Estimates, from a fitted model

Columns: ML-estimated melting temperature [K]; ML-estimated Debye temperature [K]
Bi<sub>2</sub>Rh<sub>3</sub>TeSe = 1194, 193
CaCdGeSe4 = 1123, 210
MnNi<sub>5</sub>S = 1372, 370
CoIn (Pm-3m) = 1333, 305
C<sub>4</sub>Ag<sub>4</sub>SN<sub>4</sub> = 512, 164
InNO<sub>3</sub> = 799, 279
CuIn<sub>2</sub> = 692, 227
TbY<sub>3</sub>S<sub>6</sub> (No. 11) = 1866, 308
CoSbPt = 1314, 255
F (No. 64) = 75.6, 153
TbRb<sub>3</sub>Cl<sub>6</sub> = 1073, 163
GeMoO4 = 1532, 623
LiPd<sub>3</sub> (No. 59) = 1396, 278
Ni<sub>3</sub>Pd<sub>2</sub>Se<sub>2</sub> = 1078, 253
ZrRh<sub>2</sub> = 2001, 330
LiHg<sub>2</sub> = 644, 143
CeSi<sub>0.9</sub>Ge<sub>0.1</sub> (No. 62) = 1792, 282
AlS = 1374, 323
Cs<sub>3</sub>GdCl<sub>6</sub> = 1044, 148
SbH5 = 172, 174
Cs<sub>3</sub>EuCl<sub>6</sub> = 968, 131